Machine-learning estimates for materials that may not exist (not first-principles results):

lanthanum gallium nickel boride (La2Ga3Ni13B4) [P6/mmm, no. 191] was studied in ML-r2SCAN meta-GGA, where its interband ε2 (0.75 eV) equals 52.
Within ML-r2SCAN meta-GGA, the Y-Ag compound Y3Ag2 [I4/mmm, no. 139] is found to have a resistivity times mean free path along best axis of 15 ×10⁻¹⁶ Ω m².
silver chromium gallium oxide (Ag2CrGaO4) [Pmn2_1, no. 31] was studied in ML-r2SCAN meta-GGA, where its Poisson ratio equals 0.39.
Within ML-r2SCAN+rVV10, NbCl5 (niobium(V) chloride) [P2_1/c, no. 14] is found to have a density of 2.9 g/cm³.
calcium gold tin oxide (Ca4AuSnO2) [Amm2, no. 38] was studied in ML-r2SCAN meta-GGA, where its interband ε2 (1.25 eV) equals 8.
C13H8Br3FO [P-1, no. 2] was studied in ML-r2SCAN + SOC, where its valence spin splitting equals 0.0 meV.
Within ML-r2SCAN+rVV10, the (10-17) surface of PbSe2 [R-3m] is found to have a tensile surface stress averaged over directions of 0.3 N/m.
Within ML-r2SCAN meta-GGA, LaAl3 (lanthanum trialuminide) [Fm-3m, no. 225] is found to have a hydrostatic bulk modulus of 67 GPa.